## C12H30N8O6Pt [P-1], V_O
ML-HSE06 hybrid DFT results
remark: further charges may be stable
ε(0/−) − E_v: 3.62 eV

## CdSbP [C2], Ir_P
ML-HSE06 hybrid DFT results
remark: further charges may be stable
ε(0/−) − E_v: 0.49 eV

## Cu2SiSe3 [Cc], C_Si
ML-r2SCAN with HSE06 band edges results
remark: further charges may be stable
ε(0/−) − E_v: 0.51 eV

## y-Y2Si2O7, N_O
ML-HSE06 hybrid DFT results
remark: further charges may be stable
ε(0/−) − E_v: 2.55 eV

## Sn(SeO3)2 [P21/c], N_O
ML-HSE06 hybrid DFT results
remark: further charges may be stable
ε(0/−) − E_v: 2.28 eV

## Ba2SrO3 [Immm], Li on Sr's site
ML-DD-RSH-CAM results
remark: further charges may be stable
ε(0/−) − E_v: 1.52 eV

## MgZn8Ga4As3N15 [P4/mnc], Ga_N
ML-HSE06 hybrid DFT results
remark: further charges may be stable
ε(0/−) − E_v: 1.87 eV

## CaSr2GaO4F [I4/mcm], Ga vacancy
ML-r2SCAN with HSE06 band edges results
remark: further charges may be stable
ε(0/−) − E_v: 1.89 eV

## MoO2 [P63/mmc], V_Mo
ML-r2SCAN+rVV10 with HSE06 band edges results
remark: further charges may be stable
ε(0/−) − E_v: 0.58 eV

## PrHfO3F [Fd-3m], Ti_Pr
ML-r2SCAN with HSE06 band edges results
remark: further charges may be stable; 4f levels left out
ε(0/−) − E_v: 5.02 eV

## Sr2As2O5 [P21/m], Sr_As
ML-r2SCAN with HSE06 band edges results
remark: further charges may be stable
ε(0/−) − E_v: 1.57 eV

## BaYF5 [C2/c], V_F
ML-r2SCAN with HSE06 band edges results
remark: further charges may be stable
ε(0/−) − E_v: 8.38 eV

## Ra6SnNb4O18 [R-3m], In_Sn
ML-r2SCAN with HSE06 band edges results
remark: further charges may be stable
ε(0/−) − E_v: 0.74 eV

## Li6NBr3 [Ibca], Al_Li
ML-r2SCAN with HSE06 band edges results
remark: further charges may be stable
ε(0/−) − E_v: 3.36 eV

## SrGa2As2O [R3m], interstitial Ga
ML-DD-RSH-CAM results
remark: further charges may be stable
ε(0/−) − E_v: 1.80 eV

## Ba2BiSbO6 [R-3], K_Ba
ML-r2SCAN with HSE06 band edges results
remark: further charges may be stable
ε(0/−) − E_v: 0.11 eV